At the ML-r2SCAN level, the Al_Ag + Ag_Al antisite pair in Al$_{2}$Ga$_{9}$Ag (C2/m) (charge: 0) shows a formation energy of a close antisite pair of 0.00 eV.